Within ML-r²SCAN+rVV10 with HSE06 band edges, H at an interstitial site (H_i) in Rb2Te3 [Pnma] (remark: further charges may be stable) is found to have a (0/-1) CTL above the VBM of 0.8 eV. NiSc2O4 [P4122] was studied in ML-r²SCAN+U, where its shear elastic modulus equals 73 GPa. Within ML-DFT-r2SCAN, Hf4CuSi4 on Si(001), with segregated Te is found to have an interface energy E_int of 1.2 J m-2. Cu(111) on MgSiN2(010) (β-NaFeO2 structure) was studied in ML-r²SCAN+rVV10 with HSE06 band edges, where its φBn equals 3.0 eV. Within ML-r²SCAN+rVV10, glassy Si0.61W0.39O0.91N0.986 (remark: a learned potential made the glass) is found to have a formation energy of -1.7 eV/atom. CuBiO6F5 [P-4] was studied in ML-r²SCAN+rVV10, where its effective hole mass equals 26 m₀. Within ML-r²SCAN+U and HSE06, BaMn(CO3)F2 [P-1] is found to have a static relative permittivity of 11. Within ML-GW (G0W0 from r²SCAN), Ca6AlN5 [P63/mcm] is found to have a predicted energy gap of 1.9 eV. Within ML-HSE06 + SOC, the Al0.375Ga0.625As0.3125P0.375Sb0.3125/Al0.8125Ga0.1875As0.25Sb0.75 interface, strained to GaAs (001) (remark: this method failed a lab check) is found to have a conduction band lineup (second layer measured from the first layer) of -0.2 eV. Within ML-r²SCAN+rVV10, the NaCl(110)/Pt(111) interface (remark: this method failed a lab check) is found to have a work of separation of 0.6 J m-2. A Cr-for-Zn substitution (Cr_Zn) in ordered Ba0.5Sr0.5ZnOSe [P3m1] was studied in ML-DFT-HSE06 (remark: further charges may be stable), where its (+1/0) CTL above the VBM equals 1.4 eV. Li15Sc3CdTeS12 [P2_1/c] was studied in ML-r²SCAN+rVV10, where its lattice contribution to the thermal conductivity at room temperature (directional average, single isotope per element, r2SCAN + BTE) equals 1.8 W/mK. TaNi3O8 [Immm] was studied in ML-r²SCAN+U, where its shear elastic modulus equals 88 GPa. Within ML-DFT-r2SCAN, Hf3Ag2Sn3 [Pbam] is found to have a compression modulus of 113 GPa. Within ML-r²SCAN+rVV10, P4/mbm Nb3Si2(111) on F-43m AlSb(100) (remark: this method failed a lab check) is found to have a work of separation of 2.4 J m-2. ordered ZnTe0.875S0.125 [P6_322] was studied in ML-r²SCAN and r²SCAN+rVV10, where its electronic dielectric constant equals 8. Within ML-DFT-r2SCAN, the (001) surface plane of VAgAu2 [P4/mmm] is found to have a work function Φ of 4.3 eV. Within ML-DFT-r2SCAN, Ta21BiSb14C [P-3] is found to have an intrinsic resistivity at 300 K of 119 micro-ohm cm. The (201) surface plane of Hf3Sc3Ti2Al5 [P4/nmm] was studied in ML-DFT-r2SCAN, where its work function Φ equals 3.9 eV. Within ML-DFT-r2SCAN, SrMgSn [P4/nmm] is found to have a predicted energy gap of 0.0 eV. Within ML-r²SCAN+D3, glassy Ge23As20Si6Se30S21 (remark: a learned potential made the glass) is found to have a formation energy of -0.2 eV/atom. Within ML-DD-RSH-CAM, a vacancy on the Bi sublattice (V_Bi) in Ba2Mg2Bi3 [C2/m] (remark: further charges may be stable) is found to have a (+1/0) CTL above the VBM of 0.6 eV. Within ML-r²SCAN+rVV10, glassy 63Nb2O5–21Al2O3–16La2O3 (mol%) (remark: a learned potential made the glass) is found to have a formation energy of -3.1 eV/atom. glassy 92SiO2–8CaO (mol%) was studied in ML-r²SCAN+rVV10 (remark: a learned potential made the glass), where its modulus of elasticity in tension equals 67 GPa. Within ML-DFT-r2SCAN, the (120) surface plane of ordered In2Ga2Ge0.5Si0.5Te4 [P-4] is found to have a γ_surf of 0.4 J m-2. rhombohedral Fe2O3(0001) grown on rock-salt NaH(100) was studied in ML-r²SCAN+rVV10 with HSE06 band edges, where its valence band lineup (film measured from the substrate) equals -0.2 eV. Within ML-DFT-r2SCAN, Hf6CoZn5 [Immm] is found to have a shear elastic modulus of 55 GPa. Within ML-r²SCAN+rVV10, glassy Si0.77La0.23O0.514N0.914 (remark: a learned potential made the glass) is found to have a modulus of elasticity in tension of 139 GPa. The (11-20) surface of CuCa3SbSe4Br3 [P-3] was studied in ML-DFT-r2SCAN, where its γ_surf equals 0.3 J m-2. Within ML-r²SCAN with HSE06 band edges, interstitial Sr (Sr_i) in strontium carbodiimide [R-3m] (in the growth that favours it most) (remark: further charges may be stable) is found to have a ΔHf (EF = E_VBM + Eg/2) of 0.9 eV. Within ML-DFT-HSE06, glassy Se22Sb10As59Te9 (remark: a learned potential made the glass) is found to have a predicted bandgap energy with band tails omitted of 1.6 eV. C-type neodymium sesquioxide was studied in ML-r²SCANh, where its static relative permittivity equals 14.